Q: What does ML-r2SCAN meta-GGA give for aluminum tin arsenide (AlSnAs) (space group #8)?
A: The vibrational free energy F_vib at T = 298 K is -18 meV atom⁻¹.

Q: What does ML-r2SCAN meta-GGA give for the Co-Pd-Hf-Sn compound CoPdHfSn (space group #216)?
A: The estimated SOC-corrected band gap is 0.0 eV.

Task: estimate the ML-r2SCAN meta-GGA result for ScZrCoRu (space group P4mm).
Answer: absorptive part of the interband relative permittivity at 1.5 eV 21

Q: What does ML-r2SCAN+rVV10 and r2SCAN give for C16H12FNO3 (space group P-1)?
A: The IR intensity of the most intense mode is 2273 km/mol.

Q: What does ML-r2SCAN meta-GGA give for V2Fe4Ge6Pt3Rh2 (space group #166)?
A: The unscreened intraband plasma energy is 2.5 eV.

Q: What does ML-r2SCAN+rVV10 give for cesium potassium gold arsenide (Cs2KAu3As2) (space group #166)?
A: The electron mass parallel to the c-axis is 0.7 m₀.

Task: estimate the ML-r2SCAN meta-GGA result for ordered Ba2Al6GaSi0.25Ge0.75 (space group #139).
Answer: √⟨v_F²⟩ 5.0 ×10⁵ m/s

Q: What does ML-r2SCAN meta-GGA give for calcium bismuth lithium selenide (CaBiLiSe3) (space group #11)?
A: The mean polar LO phonon energy is 23 meV.